Q: What does ML-r²SCAN+rVV10 with HSE06 band edges give for tetragonal NaMgAs (101)/tetragonal AgAlSe2 (110), fit 2?
A: The conduction offset (film less substrate) is 0.44 eV.